Predictions of a model fitted to DFT for materials that may not exist

Task: estimate the ML-r2SCAN meta-GGA result for Hf3Ta2Nb7Mo4W2 (space group Pm, No. 6).
Answer: heat of formation -0.05 eV/atom

Task: estimate the ML-r2SCAN meta-GGA result for the dilute limit of In doping in Ni (space group Pm-3n, No. 223).
Answer: solution energy referenced to the solute's elemental chemical potential 0.31 eV

Q: What does ML-r²SCAN with HSE06 band edges give for ScIn3 on F-terminated diamond(001) (remark: this method failed a lab check)?
A: The ΦBn is 0.65 eV.

Q: What does ML-RPBE give for the (1131) surface of Hf5Ti2N8 (space group Cmmm)?
A: The DFT-RPBE adsorption energy E_ads of O is -0.70 eV.

Q: What does ML-r2SCAN meta-GGA give for crystalline MoTc on amorphous ZrO2 with 4.5 O/nm² between them (remark: a learned potential made the glass; this method failed a lab check)?
A: The effective metal work function is 4.42 eV.

Q: What does ML-r²SCAN+rVV10 give for bilayer ScAsSe4 (remark: this method failed a lab check)?
A: The interlayer separation energy is 0.272 J/m².

Task: estimate the ML-r2SCAN meta-GGA result for the neutral C vacancy in Cr3C7 (space group C2/m, No. 12) (at the C-rich extreme).
Answer: ΔEf 0.37 eV

Task: estimate the ML-r²SCAN+rVV10 with HSE06 band edges result for 1L ZrNCl/TaS2 (remark: this method failed a lab check).
Answer: ΦBn 1.51 eV

Task: estimate the ML-r²SCAN+rVV10 with HSE06 band edges result for Au (100) deposited on ZnGa2Se4 (100) (remark: this method failed a lab check).
Answer: ΦBn 1.30 eV

Q: What does ML-r²SCAN+rVV10 give for a-Zr0.54As0.05Te0.41 (remark: a learned potential made the glass)?
A: The ΔEf is -0.72 eV/atom.

Q: What does ML-r2SCAN meta-GGA give for Mg7Zr(BO3)6 (space group R-3, No. 148)?
A: The ion-clamped dielectric constant is 2.93.

Q: What does ML-r²SCAN+rVV10 with HSE06 band edges give for 1L TiS3/Td-WTe2 (remark: this method failed a lab check)?
A: The ΦBn is 0.33 eV.

Task: estimate the ML-r²SCAN+rVV10 result for MgIn2SnP4 (space group I-4, No. 82) (temperature: 300).
Answer: isotope-pure κph at room temperature, averaged over directions (BTE, r2SCAN) 24.7 W/(m·K)

Q: What does ML-r²SCAN+rVV10 with HSE06 band edges give for 1L HfS2/PtTe2 (remark: this method failed a lab check)?
A: The ΦBn is 0.25 eV.

Q: What does ML-r2SCAN meta-GGA give for TiHfSeSi (space group P-42m, No. 111)?
A: The ħω_p is 3.06 eV.

Q: What does an ML model of a learned potential give for amorphous silicon aluminum scandium tantalum oxynitride (Al/(Si+Al+Sc+Ta) = 0.19, Sc/(Si+Al+Sc+Ta) = 0.12, Ta/(Si+Al+Sc+Ta) = 0.1, N/(N+O) = 0.06)?
A: The density ρ is 3.06 g/cc.